Machine-learning estimates, not calculations

formula  theory  remark  work of separation per unit area [J/m2]
VTc(110) (Pm-3m)/ScSe(100) (Fm-3m) interface  ML-predicted r2SCAN+rVV10  -  2.13
Fe(111) (Im-3m)/TiN(100) (Fm-3m) interface  ML-predicted r2SCAN+rVV10  -  3.1
F-43m BP(100) on Cmce Ba5Sb4(100)  ML-predicted r2SCAN+rVV10  -  1.57
Hf2Si(001) (I4/mcm)/LaMg(100) (Pm-3m) interface  ML-predicted r2SCAN+rVV10  -  2.46
Pm-3m ScRh3(100) on Ibam Na3AgO2(001)  ML-predicted r2SCAN+rVV10  this method failed a lab check: work of separation  1.27
TaSb2(10-1) (C2/m)/LaCuO2(01-12) (R-3m) interface  ML-predicted r2SCAN+rVV10  this method failed a lab check: work of separation  0.62
AlSb(110) (F-43m)/Rb2CaH4(001) (I4/mmm) interface  ML-predicted r2SCAN+rVV10  -  0.3
Im-3m Fe(110) on Pm-3m RuAl(111)  ML-predicted r2SCAN+rVV10  -  4.24
P4/nmm HfSiS(001) on P63/mmc Ti2AlN(0001)  ML-predicted r2SCAN+rVV10  -  3.04
Pt2Te3(0001) (R-3m)/TbAs(100) (Fm-3m) interface  ML-predicted r2SCAN+rVV10  -  0.53
Li2S(110) (Fm-3m)/SmSF(001) (P4/nmm) interface  ML-predicted r2SCAN+rVV10  -  0.67
F-43m GaN(111)A on I-42d AgAlTe2(103)  ML-predicted r2SCAN+rVV10  -  1.81